Approximate values: calculated results with some random noise added.

Approximate r²SCAN (VASP, relaxed) predicts the energy change on segregation from the bulk for the phosphorus dopant replacing silicon at site 3 of atomic plane 5 (coordinated by 4 Si) at the interface between silicon and amorphous Co0.50Si0.50, sample 2 to be -0.48 eV.
Based on approximate r2SCAN, the migration barrier for 3D percolation for diffusion of the Sn_Rh-Vac_Rh complex in fcc Rh is estimated at 2.4 eV.
This section concerns a silicon–nitrogen defect pair (Si_Sc–N_O) in cubic Sc2O3, whose minimum energy found with respect to the nearest pair for charge 0 and defect–defect distance 3.68 Å in approximate r2SCAN is about 0.75 eV.
In the approximate r²SCAN+rVV10 with HSE06 band edges description of Pnna BiNbO4(010) on P-3m1 Ba5Nb4O15(0001), the barrier height for electrons going from the substrate to the film is 0.02 eV.
Turning to a scandium–phosphorus defect pair (Sc_Si–P_C) in 4H-SiC, the approximate r2SCAN binding energy E_b for (P_C-Sc_Si)[+] from P_C[+] + Sc_Si[0] (isolated defects minus complex) amounts to 0.61 eV.
This section concerns Mo migration by the interstitial mechanism in ZnS (F-43m, zinc-blende, charge +3, unpaired electrons: 3), whose migration barrier for 3D percolation in approximate r2SCAN is about 1.47 eV.
For reference, the approximate HSE06 binding energy E_b for neutral defects (isolated defects minus complex) for a silicon–germanium defect pair (Si_i–Ge_Si) in Si-I is -0.05 eV.
For a system consisting of interstitial P in the amorphous film of an a-Ti0.50Si0.50/Si contact (site 2, 3 Ti and 5 Si neighbors, sample 23), the approximate HSE06+SOC energy change on segregation from the bulk is 0.79 eV.
The table lists the approximate r2SCAN double donor level (2+/+) above E_v for a vacancy–tungsten defect pair (Vac_In–W_In) in monoclinic ZnGaInO4 (P2/m, alloy in an ordered configuration) as about -0.6 eV.
If approximate HSE06+SOC is used for the interface of MgxZn1−xO (x = 0.3125) with ZnO grown on Mg0.3125Zn0.6875O(10−10) (remark: this method failed a lab check: barrier for holes), the resulting barrier height for holes going from the first layer to the second layer is -0.13 eV.
Evaluating the segregation energy from bulk Si for Pb in place of Ge or Si at the interface of Si0.75Ge0.25 on Si(110) (1.19×10¹⁴ per cm²) (remark: the alloy is an ordered stand-in) with approximate HSE06 gives -0.03 eV.
The work of separation W_sep obtained with approximate r²SCAN+rVV10 for AlInP2 (100) [zincblende (110)] on a CaGa2As2 (11-20) substrate is 1.04 J/m^2.
Using approximate HSE06, we find that the metastable triple donor level (3+/2+) below E_c for a phosphorus–carbon defect pair (P_N–C_Ga) in α-GaN (remark: C_Ga–P_N can rearrange into a lower defect) is 1.99 eV.
At the approximate HSE06 level, the binding energy E_b for neutral defects (isolated defects minus complex) for Ca on Zr's site next to Sr on Zr's site in monoclinic ZrO2 (P21/c) (remark: the host may rearrange around Ca_Zr–Sr_Zr(0); the host may rearrange around Ca_Zr(0); the host may rearrange around Sr_Zr(0)) is about 1.1 eV.
